ML estimates (not simulated directly):

[ML-r2SCAN meta-GGA] AuTc gate electrode on amorphous ZrO2, with 4.5 interfacial O atoms per nm² (remark: a learned potential made the glass; this method failed a lab check): effective work function = 5.11 eV
[ML-r2SCAN meta-GGA] NbZn on amorphous ZrO2 (remark: a learned potential made the glass; this method failed a lab check): effective work function = 3.94 eV
[ML-r2SCAN meta-GGA] Ru3W on amorphous HfSiO4 with 2 O/nm² between them (remark: a learned potential made the glass; this method failed a lab check): effective work function = 4.73 eV
[ML-r2SCAN meta-GGA] Ti3Hf gate electrode on amorphous HfSiO4 (remark: a learned potential made the glass; this method failed a lab check): effective work function = 3.94 eV
[ML-r2SCAN meta-GGA] Sr3Sb on amorphous HfO2 (remark: a learned potential made the glass; this method failed a lab check): effective work function = 3.20 eV
[ML-r2SCAN meta-GGA] largely disordered CuHf on amorphous HfO2 (remark: a learned potential made the glass; this method failed a lab check): effective work function = 3.59 eV
[ML-r2SCAN meta-GGA] largely disordered ReIn gate electrode on amorphous HfO2 (remark: a learned potential made the glass; this method failed a lab check): effective work function = 4.11 eV
[ML-r2SCAN meta-GGA] crystalline NbZrC2 gate electrode on amorphous HfO2, with 4.5 interfacial O atoms per nm² (remark: a learned potential made the glass; this method failed a lab check): effective work function = 3.63 eV
[ML-r2SCAN meta-GGA] largely disordered Pt3Y gate electrode on amorphous HfO2, with 2 interfacial O atoms per nm² (remark: a learned potential made the glass; this method failed a lab check): effective work function = 4.71 eV
[ML-r2SCAN meta-GGA] Cd3Zr gate electrode on amorphous ZrO2 (remark: a learned potential made the glass; this method failed a lab check): effective work function = 3.74 eV
[ML-r2SCAN meta-GGA] crystalline NbRh gate electrode on amorphous Al2O3 (remark: a learned potential made the glass; this method failed a lab check): effective work function = 4.29 eV
[ML-r2SCAN meta-GGA] Sn3Ta on amorphous ZrO2 with 4.5 O/nm² between them (remark: a learned potential made the glass; this method failed a lab check): effective work function = 4.33 eV
[ML-r2SCAN meta-GGA] crystalline Os3W gate electrode on amorphous HfO2 (remark: a learned potential made the glass; this method failed a lab check): effective work function = 4.44 eV
[ML-r2SCAN meta-GGA] crystalline Mo3VC4 gate electrode on amorphous HfSiO4 (remark: a learned potential made the glass; this method failed a lab check): effective work function = 4.64 eV
[ML-r2SCAN meta-GGA] PtY gate electrode on amorphous SiO2 (remark: a learned potential made the glass; this method failed a lab check): effective work function = 3.27 eV
[ML-r2SCAN meta-GGA] largely disordered Be3Pt gate electrode on amorphous HfO2, with 2 interfacial O atoms per nm² (remark: a learned potential made the glass; this method failed a lab check): effective work function = 3.81 eV
[ML-r2SCAN meta-GGA] largely disordered Pt3Lu gate electrode on amorphous HfO2 (remark: a learned potential made the glass; this method failed a lab check): effective work function = 4.46 eV
[ML-r2SCAN meta-GGA] VW gate electrode on amorphous SiO2 (remark: a learned potential made the glass; this method failed a lab check): effective work function = 4.03 eV
[ML-r2SCAN meta-GGA] crystalline ReW on amorphous HfSiO4 (remark: a learned potential made the glass; this method failed a lab check): effective work function = 4.57 eV
[ML-r2SCAN meta-GGA] Fe3Zn gate electrode on amorphous HfO2 (remark: a learned potential made the glass; this method failed a lab check): effective work function = 3.99 eV
[ML-r2SCAN meta-GGA] ZrTi on amorphous SiO2 (remark: a learned potential made the glass; this method failed a lab check): effective work function = 3.67 eV
[ML-r2SCAN meta-GGA] Ag3Ta gate electrode on amorphous HfO2 (remark: a learned potential made the glass; this method failed a lab check): effective work function = 3.90 eV
[ML-r2SCAN meta-GGA] crystalline Pd3Ba on amorphous HfSiO4 (remark: a learned potential made the glass; this method failed a lab check): effective work function = 4.14 eV
[ML-r2SCAN meta-GGA] BeHf gate electrode on amorphous Al2O3 (remark: a learned potential made the glass; this method failed a lab check): effective work function = 3.64 eV
[ML-r2SCAN meta-GGA] largely disordered AgPb gate electrode on amorphous ZrO2 (remark: a learned potential made the glass; this method failed a lab check): effective work function = 4.03 eV
[ML-r2SCAN meta-GGA] Ni3Ir gate electrode on amorphous HfO2, with 7 interfacial O atoms per nm² (remark: a learned potential made the glass; this method failed a lab check): effective work function = 5.56 eV
[ML-r2SCAN meta-GGA] TiV on amorphous HfSiO4 (remark: a learned potential made the glass; this method failed a lab check): effective work function = 3.99 eV
[ML-r2SCAN meta-GGA] AlNi gate electrode on amorphous SiO2 (remark: a learned potential made the glass; this method failed a lab check): effective work function = 4.12 eV
[ML-r2SCAN meta-GGA] Sb gate electrode on amorphous HfSiO4, with 4.5 interfacial O atoms per nm² (remark: a learned potential made the glass; this method failed a lab check): effective work function = 5.02 eV
[ML-r2SCAN meta-GGA] crystalline Ti3VN4 gate electrode on amorphous HfSiO4 (remark: a learned potential made the glass; this method failed a lab check): effective work function = 4.07 eV
[ML-r2SCAN meta-GGA] Ta3Mo gate electrode on amorphous HfO2, with 4.5 interfacial O atoms per nm² (remark: a learned potential made the glass; this method failed a lab check): effective work function = 3.96 eV
[ML-r2SCAN meta-GGA] largely disordered Zr3Ni on amorphous HfO2 with 4.5 O/nm² between them (remark: a learned potential made the glass; this method failed a lab check): effective work function = 3.59 eV